Output of a DFT surrogate for materials that may not exist.

* trigonal TiV₂O₆ in P3̄m1: ML-r²SCAN+U effective mass of electrons 1.9 m_0
* Mg15ZnS16 in P63: ML-r²SCAN+rVV10 (remark: without LO-TO splitting) top zone-centre optical mode 388 1/cm
* PdBi₂ contact to antimonene monolayer: ML-r²SCAN+rVV10 with HSE06 band edges (remark: this method failed a lab check) n-type barrier height 0.6 eV
* Au (111) [Fm3̄m] on top of BiVO₄ (110) [C2/c]: ML-r²SCAN+rVV10 (remark: this method failed a lab check) work of separation 0.5 J/m^2
* monoclinic Sr₆Tl₂Al₄O₁₅ in C2: ML-DFT-r2SCAN hole effective mass mh* 5 m_0
* triclinic Be₈I₇BrCl₇F in P1̄: ML-DFT-HSE06 estimated VBM–CBM gap 5.2 eV
* tetragonal Pr₂NbO₄(AsO₄) in I4̄m2, (100) slab: an ML model of the study of adsorption in HSE06 (starting from r²SCAN's structures) OH adsorption energy (HSE06) 2.3 eV
* PbTiO₃/SrSn₀.₅Hf₀.₅O₃ heterojunction, (001) orientation, at the in-plane lattice constant of GdScO₃: an ML model of a dielectric-dependent hybrid+SOC (remark: this method failed a lab check) valence band offset of PbTiO₃ with respect to SrHf₀.₅Sn₀.₅O₃ 1.8 eV
* hexagonal ScGaAl in P6̄m2: ML-DFT-r2SCAN shear modulus 66 GPa
* orthorhombic Zr₆IrN₄ in Cmcm: ML-DFT-r2SCAN ωp 3.3 eV
* RhTaMoO7 in P21, (001) surface: ML-DFT-r2SCAN IP 7.2 eV
* tetragonal Ni₂ClSn in I4/mmm: ML-DFT-r2SCAN K0 38 GPa
* Cu₂ZnSiS₄ (110) [Pmn2₁] on top of AgAlO₂ (112̄0) [P6₃/mmc]: ML-r²SCAN+rVV10 with HSE06 band edges valence band offset of Cu₂ZnSiS₄ with respect to AgAlO₂ 1.1 eV
* monoclinic Cs₃Rb₂TaSnTe₈ in Cm, W substituting for Ta (W_Ta): ML-DFT-HSE06 (remark: further charges may be stable) acceptor ionization energy (0/-1) 1.5 eV
* rhombohedral Y₂(SeO₄)₃ in R3̄c, Se vacancy (V_Se): ML-r²SCAN with HSE06 band edges (remark: further charges may be stable) acceptor ionization energy (0/-1) 3.7 eV
* monoclinic CeThN₂Te in P2₁: ML-DFT-HSE06 estimated VBM–CBM gap 1.8 eV